ML-HSE06 with spin–orbit coupling predicts that the junction between Zn0.375Cd0.625S0.6875Te0.3125 and AlSb0.625P0.375 grown on GaSb(001) (remark: this method failed a lab check) has a hole barrier from the first layer into the second of -0.64 eV.

ML-RPBE gives the (10-10) surface of YCu3O6 [P63mc] an adsorption energy of H by RPBE of -1.99 eV.

ML-r2SCAN+rVV10 gives Sr3Bi4O9 [P21/m] a shear modulus of 23.9 GPa.

ML-r2SCAN predicts that Sr2CaPt [Pnma, orthorhombic] has an energy of formation of -0.57 eV/atom.

an ML model of the study of adsorption in HSE06 (starting from r2SCAN's structures) gives a CuGeSbSe(0001) slab [R3m, rhombohedral] an adsorption energy of H by HSE06 of 0.51 eV.

ML-r2SCAN+rVV10 with HSE06 band edges predicts that antisite Zn on the La sublattice (ZnLa) in LaCuZnP2 [P3m1, trigonal] (in the growth regime where the defect forms most readily) (remark: further charges may be stable) has a formation energy with Fermi level in mid gap of 1.26 eV.

ML-r2SCAN predicts that La2FeSi2 [C2/m, monoclinic] has a plasma frequency of 1.04 eV.

ML-evGW0 gives CdGa2O4 [Fd-3m] an estimated band gap of 4.12 eV.